| Crystal | Space group | System | Method | Result |
|---|---|---|---|---|
| Hf₂S₉SeSiSn₄ | C2/m, no. 12 | T = 300 K | ML-r2SCAN+rVV10 | frequency below which phonons contribute 90% of κL 118 1/cm |
| O₈PtS₂Sr | C2/m, no. 12 | T = 300 K | ML-r2SCAN | CV 1.89 MJ/(m³ K) |
| AlFeO₆Sc₂ | Cm, no. 8 | T = 300 K | ML-r2SCAN+U | frequency below which phonons contribute 90% of κL 236 1/cm |
| Ba₆Bi₈CLa₃Pd₆ | P3, no. 143 | - | ML-r2SCAN+rVV10 | total DOS at the Fermi energy 0.378 per eV per atom |
| BiCu₂O₁₁Os₃ | Cc, no. 9 | - | ML-r2SCAN+U | mass density 9.3 g/cm3 |
| Ag₂GeMgPo₄ | I-4, no. 82 | - | ML-r2SCAN | N(EF) 0.0289 per eV per atom |
| Cr₄O₉V₂ | P-3c1, no. 165 | - | ML-r2SCAN+U | density-of-states mass of conduction electrons 12.4 m_e |
| Ba₃Ni₂Rb₂S₁₀Sb₂ | C2/m, no. 12 | - | ML-r2SCAN+rVV10 and r2SCAN | mean energy of the longitudinal polar phonons 20.7 meV |
| Ca₄Cu₂HfMnO₈ | Pnnm, no. 58 | - | ML-r2SCAN | intensity of the strongest infrared line 1698 km/mol |
| EuFe₂Ge₂ | I4/mmm, no. 139 | - | ML-r2SCAN | colour parameter L* 73.6 |
| AlCa₂F₇ | Pnma, no. 62 | - | ML-r2SCAN | highest LO frequency of the IR-active modes 713 1/cm |
| Ag₇Pt₂Zr₃ | P2₁/m, no. 11 | - | ML-r2SCAN | mass density 10.9 g/cm3 |
| BLiO₂ | I4₁/amd, no. 141 | - | ML-r2SCAN | electronic zero-frequency reflectivity R(0) 0.0633 |
| Ba2PtPdGa6 | I4mm | - | ML-r2SCAN | speed of longitudinal sound waves 3.75 km/s |
| AlBi₃CrS₇ | P2₁, no. 4 | T = 300 K | ML-r2SCAN | median phonon scattering time for heat-carrying modes 15.0 ps |
| GaNd₃O₆ | Cmc2₁, no. 36 | - | ML-r2SCAN and HSE06 | largest squared electromechanical coupling coefficient for thickness vibration 0.19 % |